# Predictions of a model fitted to DFT for materials that may not exist (not calculations)

Compound; Symmetry; Functional; Highest plasma frequency [eV]
Ca2Hf2Fe5Ru8Rh5; Fmmm; ML-r2SCAN meta-GGA; 3.43